Learned estimates of DFT results for real and hypothetical materials (not simulated directly).

Task: estimate the ML-r2SCAN+rVV10 result for amorphous Al<sub>0.82</sub>Zn<sub>0.14</sub>Ba<sub>0.04</sub>O<sub>1.41</sub> (remark: a learned potential made the glass).
Answer: formation energy -3.0 eV/atom

Q: What does ML-DFT-r2SCAN give for amorphous Ni<sub>72</sub>P<sub>22</sub>Zr<sub>6</sub> (remark: a learned potential made the glass)?
A: The formation energy is -0.4 eV/atom.

Q: What does ML-r2SCAN+rVV10 give for amorphous Te63Ag5Se32 (remark: a learned potential made the glass)?
A: The formation energy is 0.1 eV/atom.

Task: estimate the ML-r2SCAN+rVV10 result for amorphous Zr76Fe24 at 2.565 g/cm³ (remark: a learned potential made the glass).
Answer: formation energy 0.2 eV/atom